A fitted model's guesses for real and hypothetical materials (not first-principles results).

Calculations on monoclinic Mo2BaO4 (P21/m) with ML-r²SCAN+U yield a separation between the lowest conduction band and the next one of the same spin of 0.10 eV.